Surrogate-model predictions

Calculations on a Cr atom at an interstitial site beside a Cl_i interstitial in 4H-SiC [P63mc] with ML-predicted HSE06 yield a pair binding energy for a Fermi level at the valence band's top of -0.2 eV. Calculations on substitutional Si on the Hf sublattice paired with an extra, interstitial Ni atom in monoclinic HfO2 with estimated HSE06 yield a binding energy associated with Si_Hf(0) + Ni_i(+2) → Si_Hf–Ni_i(+2) of 1.31 eV. With ML-r2SCAN, we obtain for Ni_Si + V_Si complex [0] in Si (diamond-cubic) a kinetic barrier to long-range diffusion of 1.29 eV. Calculations on the As_N-Ti_Al pair in wurtzite AlN with ML-estimated HSE06 yield an association energy for As_N(+2) + Ti_Al(+1) → As_N–Ti_Al(+3) of -0.63 eV.